These calculated values have been blurred a little, so none is exact

With approximate HSE06, we obtain for the O monovacancy with one Hf atom in place of a host Ge atom as its nearest neighbour in α-quartz GeO2 (P3121) a +2/0 level relative to the VBM of 3.4 eV.